These calculated values have been blurred a little, so none is exact.

For a cubic NiSi2(110) contact on orthorhombic Sb2S3(101) (remark: this method failed a lab check: a barrier's change between two metals on one substrate), the φBn expected from approximate r2SCAN+rVV10 with HSE06 band edges is 0.36 eV.
Checked the approximate r2SCAN meta-GGA E(Ge site, 6th atomic layer of Ge) − E(main interface site) for Si0.5Ge0.5 on Ge(001) with a substitutional C impurity (Ge or Si site) at the interface (1.55 × 10¹⁴ atoms per square centimeter) (remark: the alloy is an ordered stand-in) and got 0.2 eV.
The approximate PBE0 (0/+) defect level above the top of the valence band for a boron substitutional on silicon complexed with a lithium interstitial in quartz (SiO2) (P3_221) is 1.21 eV.
What does approximate r2SCAN+rVV10 with HSE06 band edges give for the valence-band offset (bottom layer minus the top layer) of a bilayer with InSe on top of ZrSe2 (remark: this method failed a lab check: barrier for holes)? 0.5 eV.
With exchange and correlation described by approximate r2SCAN meta-GGA, the interface segregation energy with respect to a bulk-like site in GaAs for interfacial Be occupying Al or Ga lattice sites in the Al0.25Ga0.75As/GaAs(001) heterostructure (0.78 × 10¹⁴ atoms per square centimeter) is 0.02 eV.
For a system consisting of diffusion of interstitial chromium in tetragonal SnO (P4/nmm, charge state +1, unpaired electrons: 3) (remark: If the spin changes on the way, to 5 unpaired electrons, the barrier in r2SCAN could be as low as 1.24 eV; If the spin changes on the way, to 5 unpaired electrons, the barrier in HSE06 could be as low as 1.06 eV), the approximate HSE06 hybrid DFT migration barrier in the (0 0 1) plane is about 2.28 eV.
As for N on O's site next to P on Si's site in alpha-quartz SiO2 (P3221), the lowest obtained energy ΔE_min at 3.62 Å defect spacing and charge 0, measured from the closest-pair configuration with approximate r2SCAN meta-GGA comes out at about 1.54 eV.
Method: approximate r2SCAN meta-GGA; property: interface segregation energy with respect to a bulk-like site in AlAs; structure: interfacial As-site C in the AlAs/GaAs(001) heterostructure (1.56 × 10¹⁴ atoms per square centimeter); value: about 0.0 eV.
Approximate HSE06 hybrid DFT | Ge migration by the vacancy mechanism in AlAs (F-43m, zinc-blende, on Al's site, paired with a vacancy of Al, charge -2) | maximum E_saddle among steps that move the dopant | 2.7 eV
Next is Nb on Zr's site next to interstitial H in monoclinic ZrO2 (P21/c), where approximate PBE0 puts the (2−/−) defect level above the top of the valence band at about 5.0 eV.
Method: approximate r2SCAN+rVV10 with HSE06 band edges; property: valence-band offset (bottom layer minus the top layer); structure: a bilayer with CH on top of MoTeS (remark: unreliable, as it has next to no gap; this method failed a lab check: barrier for holes); value: about -0.65 eV.
The approximate r2SCAN (VASP, relaxed, spin orbit: False) data give the energy change on segregation from the bulk for the indium dopant replacing silicon at site 2 of atomic plane 2 (coordinated by 4 Si) at the interface between silicon and amorphous Ti0.50Si0.50, sample 4 as -1.08 eV.
